Estimated by a model fitted to DFT

compound; space group; case; functional; result
diamond cubic Si; Fd-3m; nearest-neighbor pair of a Zn_Si substitution and substitutional antimony on the silicon sublattice; ML-predicted HSE06; equilibrium binding energy at the valence band's top 0.54 eV
zinc-blende GaAs; -; Y_Ga substitution paired with a Li atom at an interstitial site; estimated HSE06; complex binding energy, Y_Ga(0) + Li_i(+1) → Y_Ga–Li_i(+1) 0.1 eV
Hf0.5Zr0.5O2 in hafnia's polar orthorhombic form, with Hf and Zr in alternate (001) planes; -; complex of substitutional calcium on the hafnium sublattice and tungsten in place of one hafnium atom; ML-HSE06; pair binding energy (Ca_Hf(-2) + W_Hf(+2) → Ca_Hf–W_Hf(0)) 0.86 eV
monoclinic Ga2O3; -; W occupying one Ga site immediately neighbouring one B atom in place of a host Ga atom; estimated HSE06; pair binding energy at total charge +3 0.43 eV
bixbyite In2O3; -; F_i-Fe_i pair; ML-HSE06; binding energy of the neutral pair 2.22 eV
hexagonal GaN; -; K on the Ga site paired with a Sn atom occupying a Ga site; surrogate HSE06; binding energy (positive if they attract) (K_Ga(+1) + Sn_Ga(+1) → K_Ga–Sn_Ga(+2)) -0.12 eV
MgO; Fm-3m; substitutional La on the Mg site and a single As atom replacing Mg side by side; surrogate HSE06; pair binding energy (As_Mg(+2) + La_Mg(+1) → As_Mg–La_Mg(+3)) -0.56 eV
monoclinic ZrO2; -; nearest-neighbor pair of Si at a Zr site and S at an O site; surrogate HSE06; binding energy for S_O(0) + Si_Zr(-2) → S_O–Si_Zr(-2) 0.83 eV